According to ML-r²SCAN+rVV10, Ga1 Sb3 Sr3 in Cmce, #64 (remark: without LO-TO splitting) has a top optical phonon of 207 cm-1. According to ML-r²SCAN+U, Hf2 O7 P2 in P2_1/c, #14 (remark: without LO-TO splitting) has a top optical phonon of 1096 cm-1. At the ML-r²SCAN level, Ge9 Ni24 Si3 Y8 in P-62m, #189 (remark: without LO-TO splitting) shows a top optical phonon of 375 cm-1. According to ML-r²SCAN+U, Lu1 Mo1 O6 Sr2 in P2_1/c, #14 (remark: without LO-TO splitting) has a top optical phonon of 791 cm-1. At the ML-r²SCAN+U level, Ba2 Co1 O6 Sb1 in C2/m, #12 (remark: without LO-TO splitting) shows a top optical phonon of 732 cm-1. According to ML-r²SCAN, Ag2 Cd1 Cr2 O8 in Amm2, #38 (remark: without LO-TO splitting) has a top optical phonon of 938 cm-1. At the ML-HSEsol level, Sc4In3Sb3S15 in Cm (remark: without LO-TO splitting) shows a top optical phonon of 377 cm-1. According to ML-HSE, Eu1 O7 Si2 Zr1 in C2, #5 (remark: without LO-TO splitting) has a top optical phonon of 1066 cm-1.